Estimated by a model fitted to DFT

Ca(001) coating on YOF(0001) by ML-predicted r2SCAN+rVV10 (remark: this method failed a lab check: a work of adhesion's change between two substrates) → work of interfacial separation per unit area 0.63 J/m^2
NbSb2(10-1) (C2/m) covered by CuTe(001) (Pmmn) by ML-predicted r2SCAN+rVV10 → interface separation energy 0.32 J/m^2
HfW2(110) (Fd-3m) covered by Ir3Ge7(110) (Im-3m) by ML-predicted r2SCAN+rVV10 → interface separation energy 4.21 J/m^2
Pd3Te2(010) (Cmcm) covered by YSb(100) (Fm-3m) by ML-predicted r2SCAN+rVV10 → interface separation energy 1.43 J/m^2
Fd-3m Ti2C(100) on P4/nmm PaAs2(001) by ML-predicted r2SCAN+rVV10 → interface separation energy 2.09 J/m^2
Bi2Al4O9(010) (Pbam) covered by MoO2(101) (P42/mnm) by ML-predicted r2SCAN+rVV10 (remark: this method failed a lab check: work of separation) → interface separation energy 0.77 J/m^2
TaNi3(001) (Pmmn) covered by Cu(111) (Fm-3m) by ML-predicted r2SCAN+rVV10 → interface separation energy 4.15 J/m^2
Ru(10-11) (P63/mmc) covered by FePt(100) (P4/mmm) by ML-predicted r2SCAN+rVV10 → interface separation energy 4.97 J/m^2
P63/mmc Ta2GaC(0001) on 4H SiC(0001)A by ML-predicted r2SCAN+rVV10 (remark: this method failed a lab check: work of separation) → interface separation energy 5.37 J/m^2
Nb3Te(110) (Pm-3n) covered by NiSb2(010) (Pnnm) by ML-predicted r2SCAN+rVV10 → interface separation energy 2.97 J/m^2
La2Pd2O5(100) (P42/m) covered by W(110) (Im-3m) by ML-predicted r2SCAN+rVV10 (remark: this method failed a lab check: work of separation) → interface separation energy 1.61 J/m^2
YScO3(100) (Pnma) covered by Cu(110) (Fm-3m) by ML-predicted r2SCAN+rVV10 (remark: this method failed a lab check: work of separation) → interface separation energy 1.3 J/m^2
SiO2(100) (P41212) covered by ScN(100) (Fm-3m) by ML-predicted r2SCAN+rVV10 → interface separation energy 2.16 J/m^2
C2/m NbTe2(20-1) on P63mc AlN(11-20) by ML-predicted r2SCAN+rVV10 (remark: this method failed a lab check: work of separation) → interface separation energy 0.41 J/m^2
ScNbO4(110) (P2/c) covered by NiMnSb(111) (F-43m) by ML-predicted r2SCAN+rVV10 (remark: this method failed a lab check: work of separation) → interface separation energy 1.67 J/m^2
MgF2(100) (P42/mnm) covered by TaRu(111) (P4/mmm) by ML-predicted r2SCAN+rVV10 (remark: this method failed a lab check: work of separation) → interface separation energy 0.98 J/m^2
YGe(010) (Cmcm) covered by TiSi(001) (Pnma) by ML-predicted r2SCAN+rVV10 → interface separation energy 2.06 J/m^2
Sr2Ge(100) (Pnma) covered by RuO2(101) (P42/mnm) by ML-predicted r2SCAN+rVV10 (remark: this method failed a lab check: work of separation) → interface separation energy 1.93 J/m^2
Co(110) (Fm-3m) covered by Fe2B(211) (I4/mcm) by ML-predicted r2SCAN+rVV10 → interface separation energy 4.47 J/m^2
Sr2SnS4(100) (Ama2) covered by Nb3Ge(110) (Pm-3n) by ML-predicted r2SCAN+rVV10 (remark: this method failed a lab check: work of separation) → interface separation energy 2.57 J/m^2
Pt(001) on HfC(110) (rock salt structure) by ML-predicted r2SCAN+rVV10 (remark: this method has passed no lab check, and failed one on pairs that react) → work of interfacial separation per unit area 5.17 J/m^2
YAg(110) (Pm-3m) covered by HfMo2(110) (Fd-3m) by ML-predicted r2SCAN+rVV10 → interface separation energy 3.4 J/m^2
LaSeF(10-10) (P63/mmc) covered by NdCd(100) (Pm-3m) by ML-predicted r2SCAN+rVV10 (remark: this method failed a lab check: work of separation) → interface separation energy 1.29 J/m^2
YI3(0001) (R-3) covered by LaRu2(100) (Fd-3m) by ML-predicted r2SCAN+rVV10 (remark: this method failed a lab check: work of separation) → interface separation energy 0.55 J/m^2
MoS2(0001) (P63/mmc) covered by SrMg(110) (Pm-3m) by ML-predicted r2SCAN+rVV10 (remark: this method failed a lab check: work of separation) → interface separation energy 0.99 J/m^2
CuAu(001) (P4/mmm) covered by MgCu2(111) (Fd-3m) by ML-predicted r2SCAN+rVV10 → interface separation energy 3.32 J/m^2
Ir(110) (Fm-3m) covered by Nb3Si2(100) (P4/mbm) by ML-predicted r2SCAN+rVV10 → interface separation energy 5.76 J/m^2
Fddd TiGe2(001) on Pm-3m CsBr(100) by ML-predicted r2SCAN+rVV10 (remark: this method failed a lab check: work of separation) → interface separation energy 0.43 J/m^2
Ru(10-10) (P63/mmc) covered by Zr2InN(0001) (P63/mmc) by ML-predicted r2SCAN+rVV10 → interface separation energy 5.34 J/m^2
WS2(0001) (P63/mmc) covered by Ir2Si(001) (Pnma) by ML-predicted r2SCAN+rVV10 (remark: this method failed a lab check: work of separation) → interface separation energy 0.89 J/m^2
Al3Sc(111) coating on MoSi-terminated Mo3Si(001) by ML-predicted r2SCAN+rVV10 (remark: this method has passed no lab check, and failed one on pairs that react) → work of interfacial separation per unit area 3.16 J/m^2
P63/mcm Sc5Ge3(10-10) on Fm-3m LaH2(110) by ML-predicted r2SCAN+rVV10 → interface separation energy 1.59 J/m^2